crystal	space group	theory	k-linear conduction-band spin-splitting coefficient [eV Å]
cesium beryllium gallium fluoride CsBe₂GaF₈	R-3m	ML-r2SCAN + spin-orbit coupling	0.000